Formula	Symmetry	Functional	Electron work function [eV]
(11-1)-oriented Hf$_5$N$_2$ surface	C2/c, No. 15	ML-r2SCAN	3.28
(001)-oriented SrMg$_3$V$_4$Co$_4$P$_8$ surface	P-4m2, No. 115	ML-r2SCAN	2.10
(100)-oriented NiTi surface	P4/mmm, No. 123	ML-PBEsol	4.20
(100)-oriented Ba$_3$SrSi$_2$ surface	P2$_1$/m, No. 11	ML-PBEsol	1.90